Estimated by a model fitted to DFT

According to ML-HSE06 hybrid DFT, Sn on Si's site next to vanadium (V, which isn't a vacancy) on Si's site in diamond cubic Si (Fd-3m) (remark: shallow levels aren't counted) has a (+/0) thermodynamic transition level above the valence band edge of 0.68 eV.
According to surrogate HSE06 hybrid DFT, Na on Zn's site next to interstitial C in wurtzite ZnO (P63mc) (remark: shallow levels aren't counted) has a (+/0) thermodynamic transition level above the valence band edge of 1.67 eV.
At the estimated HSE06 hybrid DFT level, C migration by the interstitial mechanism in GeO2 (P42/mnm) (rutile, charge +2) shows a migration barrier of 1.72 eV.
At the ML-HSE06 hybrid DFT level, a pair made of a Fe interstitial and a Li interstitial (Fe<sub>i</sub>–Li<sub>i</sub>) in anatase titanium dioxide (I4<sub>1</sub>/amd) shows a binding energy E<sub>b</sub> for Fermi level at the host's own trapped hole's level (positive means attraction) of -0.21 eV.
According to surrogate HSE06 hybrid DFT, a pair made of Ca incorporated on the Hf sublattice and Ti incorporated on the Hf sublattice (Ca<sub>Hf</sub>–Ti<sub>Hf</sub>) in HZO (Pc) (ordered alloy phase) has a binding energy E<sub>b</sub> for (Ca<sub>Hf</sub>–Ti<sub>Hf</sub>)<sup>×</sup> formed from Ca<sub>Hf</sub><sup>×</sup> + Ti<sub>Hf</sub><sup>×</sup> (positive means attraction) of 0.47 eV.
According to ML-HSE06 hybrid DFT, a pair made of F incorporated on the S sublattice and Sc incorporated on the Mo sublattice (F<sub>S</sub>–Sc<sub>Mo</sub>) in 2H-molybdenum disulfide has a binding energy E<sub>b</sub> for p-type limit, E<sub>F</sub> = E<sub>v</sub> (positive means attraction) of 1.43 eV.
According to estimated HSE06 hybrid DFT, Cu on Ti's site next to interstitial Cl in tetragonal SrTiO3 (I4/mcm) (remark: shallow levels aren't counted) has a (−/2−) thermodynamic transition level above the valence band edge of 1.71 eV.
According to ML-HSE06 hybrid DFT, a pair made of a F interstitial and a Mn interstitial (F<sub>i</sub>–Mn<sub>i</sub>) in monoclinic hafnium oxide (remark: shallow levels aren't counted) has a (+/0) thermodynamic transition level below the conduction band edge of 2.7 eV.
According to estimated HSE06 hybrid DFT, a pair made of C incorporated on the As sublattice and In incorporated on the Ga sublattice (C<sub>As</sub>–In<sub>Ga</sub>) in zinc-blende gallium arsenide has a binding energy E<sub>b</sub> for (C<sub>As</sub>–In<sub>Ga</sub>)′ formed from C<sub>As</sub>′ + In<sub>Ga</sub><sup>×</sup> (positive means attraction) of 0.07 eV.
At the surrogate r2SCAN meta-GGA level, N migration by the interstitial mechanism in In2O3 (Ia-3) (bixbyite, charge +1) shows a migration barrier of 1.78 eV.
At the ML-HSE06 hybrid DFT level, a pair made of Al incorporated on the B sublattice and Cl incorporated on the As sublattice (Al<sub>B</sub>–Cl<sub>As</sub>) in cubic boron arsenide shows a binding energy E<sub>b</sub> for (Al<sub>B</sub>–Cl<sub>As</sub>)<sup>•</sup> formed from Al<sub>B</sub><sup>×</sup> + Cl<sub>As</sub><sup>•</sup> (positive means attraction) of 0.65 eV.
At the ML-estimated HSE06 hybrid DFT level, a pair made of an Al substitutional and a Fe interstitial (Al<sub>C</sub>–Fe<sub>i</sub>) in cubic diamond (carbon) (remark: shallow levels aren't counted) shows a (0/−) thermodynamic transition level above the valence band edge of 4.7 eV.
According to ML-HSE06 hybrid DFT, Br on Ge's site next to a vacancy of Ge in zinc-blende SiGe (F-43m) (an ordered alloy) has a binding energy E<sub>b</sub> for (Br<sub>Ge</sub>–V<sub>Ge</sub>)<sup>×</sup> formed from Br<sub>Ge</sub><sup>•</sup> + V<sub>Ge</sub>′ (positive means attraction) of 1.92 eV.
At the surrogate HSE06 hybrid DFT level, Cu migration by the interstitial mechanism in Sc2O3 (Ia-3) (bixbyite, charge +1) shows a migration barrier of 0.78 eV.
At the ML-estimated HSE06 hybrid DFT level, C on F's site next to N on F's site in CaF2 (Fm-3m) shows a binding energy E<sub>b</sub> for E<sub>F</sub> = E<sub>v</sub> + E<sub>g</sub>/2 (positive means attraction) of 4.97 eV.
At the surrogate HSE06 hybrid DFT level, a pair made of Cl incorporated on the N sublattice and a vacancy on the Ga sublattice (Cl<sub>N</sub>–V<sub>Ga</sub>) in wurtzite gallium nitride (remark: shallow levels aren't counted) shows a (2+/+) thermodynamic transition level above the valence band edge of 0.46 eV.
According to estimated HSE06 hybrid DFT, a pair made of Li incorporated on the Cu sublattice and Mg incorporated on the Cu sublattice (Li<sub>Cu</sub>–Mg<sub>Cu</sub>) in cuprous oxide (Pn-3m) has a binding energy E<sub>b</sub> for p-type limit, E<sub>F</sub> = E<sub>v</sub> (positive means attraction) of 0.31 eV.
According to ML-estimated HSE06 hybrid DFT, a pair made of Ge incorporated on the Al sublattice and Sn incorporated on the Al sublattice (Ge<sub>Al</sub>–Sn<sub>Al</sub>) in wurtzite aluminum nitride (P6<sub>3</sub>mc) (remark: shallow levels aren't counted) has a (2+/0) thermodynamic transition level above the valence band edge of 3.91 eV.
According to ML-estimated HSE06 hybrid DFT, a pair made of W incorporated on the Zr sublattice and a Mn interstitial (W<sub>Zr</sub>–Mn<sub>i</sub>) in monoclinic zirconia (P2<sub>1</sub>/c) has a binding energy E<sub>b</sub> for (W<sub>Zr</sub>–Mn<sub>i</sub>)<sup>••••••</sup> formed from W<sub>Zr</sub><sup>••</sup> + Mn<sub>i</sub><sup>••••</sup> (positive means attraction) of -1.24 eV.
At the ML-predicted HSE06 hybrid DFT level, a pair made of W incorporated on the B sublattice and Y incorporated on the B sublattice (W<sub>B</sub>–Y<sub>B</sub>) in hexagonal boron nitride (remark: shallow levels aren't counted) shows a (+/0) thermodynamic transition level above the valence band edge of 3.66 eV.
At the ML-estimated HSE06 hybrid DFT level, a pair made of Fe incorporated on the Si sublattice and Sn incorporated on the Si sublattice (Fe<sub>Si</sub>–Sn<sub>Si</sub>) in β-silicon nitride (P6<sub>3</sub>/m) (remark: shallow levels aren't counted) shows a (0/−) thermodynamic transition level above the valence band edge of 1.27 eV.
At the ML-estimated HSE06 hybrid DFT level, a pair made of Mg incorporated on the La sublattice and a Mn interstitial (Mg<sub>La</sub>–Mn<sub>i</sub>) in hexagonal lanthanum oxide shows a binding energy E<sub>b</sub> for neutral pair from neutral constituents (positive means attraction) of 3.53 eV.
At the surrogate HSE06 hybrid DFT level, V<sub>O</sub>-mediated As<sub>O</sub> diffusion in zircon-type hafnium silicate (q = -1) shows a migration barrier of 4.15 eV.
At the ML-HSE06 hybrid DFT level, a pair made of vanadium incorporated on the Si sublattice and a native Si interstitial in 4H-silicon carbide shows a binding energy E<sub>b</sub> for p-type limit, E<sub>F</sub> = E<sub>v</sub> (positive means attraction) of 0.58 eV.